Estimates only: a machine-learned model predicted what each named method would give, and no value below is a calculation or measurement. Some random noise has been added.

The predicted segregation energy per dopant atom for magnesium on the Ge sublattice at the interface that Ge(110) forms with Li (remark: an idealized interface), using ML-estimated r2SCAN, is -1.92 eV.
The ML-estimated HSE06 result for the neutral-interstitial binding energy of diamond cubic silicon containing one fluorine atom in an interstitial position attached to the AsV cluster is 2.90 eV.
For reference, the ML-estimated HSE06 binding energy of the complex (positive = bound) for neutral pair from neutral constituents for a pair made of the Na interstitial and a Pt substitutional on Si in β-silicon nitride is 4.91 eV.
The short answer is that the ML-estimated HSE06 association energy for neutral pair from neutral constituents (positive if bound) for Pt on Si's site next to interstitial Ti in diamond cubic Si (Fd-3m) is about 1.9 eV.
When Au on Ti's site next to interstitial Pd in anatase TiO2 (I41/amd) is treated with ML-estimated HSE06, the E<sub>b</sub> (positive if bound) for neutral defects is about 2.99 eV.
Modelling interstitial sodium attached to the vacancy-centred ZnV cluster in diamond cubic Si (Fd-3m) with ML-estimated HSE06, one finds that the interstitial trapping energy (energy before capture minus energy after, neutral charge states throughout) is 2.8 eV.
For the Cr_{i}–As_{O} complex in monoclinic zirconium oxide, the ML-estimated HSE06 E_bind for neutral defects (energy cost of separating the pair) is 3.2 eV.
System: the Bi-B pair (Bi_C–B_i) in 4H-carborundum (No. 186); functional: ML-estimated HSE06; binding energy (positive if they attract) (between neutral defects): 0.4 eV.
